Estimated by a model fitted to DFT

crystal	symmetry	case	method	result
diamond cubic Si	Fd-3m	interstitial Mn next to interstitial Mn	ML-HSE06	binding energy (positive if they attract) (between neutral defects) 1.13 eV
h-boron nitride	P63/mmc, No. 194	In_{B}-F_{N} complex	surrogate HSE06	binding energy (positive if they attract) (F_N(+1) + In_B(0) → F_N–In_B(+1)) 2.81 eV
monoclinic HfO2	P21/c	In on Hf's site next to interstitial Mn	ML-HSE06	binding energy (positive if they attract) (In_Hf(-1) + Mn_i(+4) → In_Hf–Mn_i(+3)) 1.39 eV
wurtzite aluminum nitride	-	Zn_{Al}-N_{Al} complex	surrogate HSE06	binding energy (positive if they attract) (N_Al(+2) + Zn_Al(-1) → N_Al–Zn_Al(+1)) 1.47 eV
m-zirconia	-	In_{Zr}-Ca_{Zr} complex	ML-estimated HSE06	binding energy (positive if they attract) (Ca_Zr(0) + In_Zr(0) → Ca_Zr–In_Zr(0)) 0.82 eV
4H-silicon carbide	-	Na_{C}-B_{Si} complex	ML-HSE06	binding energy (positive if they attract) (B_Si(-1) + Na_C(+3) → B_Si–Na_C(+2)) 3.25 eV
wurtzite gallium nitride	-	W_{Ga}-Ge_{Ga} complex	ML-estimated HSE06	binding energy (positive if they attract) (Ge_Ga(+1) + W_Ga(0) + e⁻ → Ge_Ga–W_Ga(0)) 0.05 eV
c-indium oxide	-	Cl_{i}-Sr_{In} complex	ML-predicted HSE06	binding energy (positive if they attract) (Fermi level at the conduction band's bottom) 0.72 eV
C (carbon)	Fd-3m, No. 227	Na_{i}-Cu_{i} complex	ML-predicted HSE06	binding energy (positive if they attract) (Cu_i(-1) + Na_i(+1) → Cu_i–Na_i(0)) 2.3 eV
beta-gallium oxide	C2/m, No. 12	F_{i}-Nb_{Ga} complex	surrogate HSE06	binding energy (positive if they attract) (Nb_Ga(+2) + F_i(0) → Nb_Ga–F_i(+2)) 0.26 eV
2H-molybdenum disulfide	P63/mmc, No. 194	Na_{i}-Ti_{Mo} complex	ML-predicted HSE06	binding energy (positive if they attract) (Fermi level at the valence band's top) 0.33 eV
CuAu-I ordered GaInAs2	P-4m2, No. 115	Te_{As}-Ta_{Ga} complex, modeled as an ordered alloy	ML-predicted HSE06	binding energy (positive if they attract) (Ta_Ga(0) + Te_As(+1) → Ta_Ga–Te_As(+1)) 0.24 eV
zinc-blende GaAs	F-43m	Fe on Ga's site next to interstitial Cu	ML-HSE06	binding energy (positive if they attract) (Fe_Ga(-1) + Cu_i(+1) → Fe_Ga–Cu_i(0)) 0.63 eV
InGaZnO4	P2/m	La on Zn's site next to Sc on In's site, an ordered alloy	ML-HSE06	binding energy (positive if they attract) (between neutral defects) 0.13 eV
alpha-quartz germanium dioxide	P3121, No. 152	Si_{Ge}-Be_{Ge} complex	surrogate HSE06	binding energy (positive if they attract) (Be_Ge(+1) + Si_Ge(0) → Be_Ge–Si_Ge(+1)) 0.45 eV
A-type lanthanum oxide	-	Y_{La}-As_{O} complex	ML-HSE06	binding energy (positive if they attract) (As_O(+3) + Y_La(0) → As_O–Y_La(+3)) 0.59 eV
HfZrO4 (HZO)	Pc, No. 7	N_{O}-In_{Zr} complex, modeled as an ordered alloy	ML-HSE06	binding energy (positive if they attract) (In_Zr(-1) + N_O(+2) → In_Zr–N_O(+1)) 0.74 eV
sapphire (alumina)	-	Zr_{Al}-Cu_{Al} complex	estimated HSE06	binding energy (positive if they attract) (Cu_Al(-1) + Zr_Al(+1) → Cu_Al–Zr_Al(0)) 0.83 eV
cubic Sc2O3	-	Al on Sc's site next to Na on Sc's site	surrogate HSE06	binding energy (positive if they attract) (Al_Sc(0) + Na_Sc(0) → Al_Sc–Na_Sc(0)) 0.8 eV
tungstenite (tungsten disulfide)	P63/mmc, No. 194	Cr_{i}-B_{W} complex	ML-estimated HSE06	binding energy (positive if they attract) (B_W(-2) + Cr_i(+1) → B_W–Cr_i(-1)) 2.82 eV